Estimates from a network trained on simulations for known or invented materials (not first-principles results)

Crystal & Symmetry & System & Method & Result \\
\hline
B5 Sc3 Si1 & P$\bar{6}$2m, hexagonal & (10$\bar{1}$0) facet & ML-DFT-r2SCAN & DFT-r2SCAN adsorption energy of atomic hydrogen -1.04 eV \\
Ta4 Tb1 Te8 & P6$_{3}$/mmc, hexagonal & (10$\bar{1}$0) facet & ML-RPBE & adsorption energy of atomic oxygen at the GGA-RPBE level -2.15 eV \\
Au2 Sc2 Zn15 & R$\bar{3}$m, rhombohedral & (0001) facet & ML-DFT-r2SCAN & r²SCAN adsorption energy of H$_{2}$O -0.67 eV \\
As2 Be1 Si1 & I$\bar{4}$2d, tetragonal & (110) facet & ML-DFT-r2SCAN & DFT-r2SCAN adsorption energy of atomic hydrogen -0.30 eV \\
Co7 Fe1 & Fm$\bar{3}$m, cubic & (111) facet & ML-RPBE & *OOH adsorption energy ΔE from RPBE 3.03 eV \\
In1 Rh2 Te1 & P2$_{1}$/m, monoclinic & (011) facet & ML-DFT-r2SCAN & DFT-r2SCAN adsorption energy of atomic sulfur -0.97 eV \\
Ni5 Pd4 & I4/mmm, tetragonal & (001) facet & ML-RPBE & adsorption energy of atomic hydrogen at the GGA-RPBE level -0.25 eV \\
Er4 Nd3 Pt3 & P6$_{3}$mc, hexagonal & (10$\bar{1}$0) facet & ML-RPBE & adsorption energy of atomic hydrogen at the GGA-RPBE level -0.86 eV \\
B2 Ca3 Cu6 Mo2 Ni4 & Cm, monoclinic & (100) facet & ML-BEEF-vdW, on RPBE's structures & CO adsorption energy (BEEF-vdW) -1.61 eV \\
Er1 Ge1 Ti1 & P4/nmm, tetragonal & (001) facet & an ML model of the study of adsorption in HSE06+D4 (starting from r2SCAN's structures) & energy of adsorption of hydrogen from D4-corrected HSE06 -0.42 eV \\
Cr2 Mo6 V3 & C2/m, monoclinic & (100) facet & ML-RPBE & *CO adsorption energy ΔE from RPBE -2.17 eV \\
Ge2 Pr2 Ru1 Ti1 & P$\bar{4}$m2, tetragonal & (001) facet & ML-RPBE & adsorption energy of atomic chlorine at the GGA-RPBE level -2.13 eV \\
Ca8 P1 Zn2 & C2/m, monoclinic & (31$\bar{2}$) facet & an ML model of the study of adsorption in HSE06 (starting from r2SCAN's structures) & DFT-HSE06 adsorption energy of atomic sulfur -3.30 eV \\
Sm4IrTl & F-43m & (110) surface & ML-BEEF-vdW, on RPBE's structures & BEEF-vdW hydrogen adsorption energy E$_{ads}$ -0.87 eV \\
Ir2 N1 Zr4 & Fd$\bar{3}$m, cubic & (111) facet & an ML model of the study of adsorption in HSE06 (starting from r2SCAN's structures) & adsorption energy E$_{ads}$ of NH$_{3}$ calculated with the HSE06 hybrid functional -1.20 eV \\
Sn9As6OS2 & P1 & (010) surface & ML-RPBE & adsorption energy of atomic hydrogen at the GGA-RPBE level -0.19 eV \\